ML-r2SCAN gives Sr2CeCu2S5 (C2/m) a bulk over shear modulus of 1.84.
ML-r2SCAN+U gives ZnNi4O5 (Immm) a widest phonon gap of 0 cm-1.